| Compound | Space group | Theory | Estimated band gap [eV] |
|---|---|---|---|
| La4RuGa | C2/c | ML-r²SCAN | 0.00 |